Estimated by a model fitted to DFT

Q: What does ML-estimated r2SCAN+rVV10 give for a Te2O5(001)/RhF3(01-12) stack?
A: The ideal work of separation (W_sep) is 2.03 J/m^2.

Task: estimate the ML-estimated r2SCAN+rVV10 result for a Cu2SnTe3(010)/FeNi(100) stack.
Answer: ideal work of separation (W_sep) 2.16 J/m^2

Task: estimate the ML-estimated r2SCAN+rVV10 result for CuZn(110) on a NbB(010) (CrB type) substrate (remark: this method has passed no lab check, and failed one on pairs that react).
Answer: separation work 3.43 J/m^2

Q: What does ML-estimated r2SCAN+rVV10 give for a Pt(111)/RbTbSe2(0001) stack (remark: this method failed a lab check: work of separation)?
A: The ideal work of separation (W_sep) is 0.6 J/m^2.

Q: What does ML-estimated r2SCAN+rVV10 give for a Ti5Si3(10-10)/Ag2O3(010) stack (remark: this method failed a lab check: work of separation)?
A: The ideal work of separation (W_sep) is 10.48 J/m^2.

Task: estimate the ML-estimated r2SCAN+rVV10 result for an YPt2(110)/YIr2(100) stack.
Answer: ideal work of separation (W_sep) 3.32 J/m^2

Task: estimate the ML-estimated r2SCAN+rVV10 result for an YAlO3(001)/Sr3BiN(110) stack.
Answer: ideal work of separation (W_sep) 0.98 J/m^2

Q: What does ML-estimated r2SCAN+rVV10 give for a ScAl3(111)/MoSe2(0001) stack (remark: this method failed a lab check: work of separation)?
A: The ideal work of separation (W_sep) is 0.61 J/m^2.

Q: What does ML-estimated r2SCAN+rVV10 give for a KNbO3(010)/AlF3(11-20) stack?
A: The ideal work of separation (W_sep) is 1.34 J/m^2.

Task: estimate the ML-estimated r2SCAN+rVV10 result for a Ta(111)/YB4(100) stack.
Answer: ideal work of separation (W_sep) 3.31 J/m^2

Task: estimate the ML-estimated r2SCAN+rVV10 result for a Pd(111)/MnF2(100) stack (remark: this method failed a lab check: work of separation).
Answer: ideal work of separation (W_sep) 0.63 J/m^2

Q: What does ML-estimated r2SCAN+rVV10 give for an AlN(11-20)/ZnPdF6(01-12) stack?
A: The ideal work of separation (W_sep) is 2.59 J/m^2.